Properties predicted by machine learning for real and hypothetical materials.

ML-r2SCAN run on Mg40In10Pt3Au2 (P-3m1) finished: formation energy from the elements = -0.25 eV atom⁻¹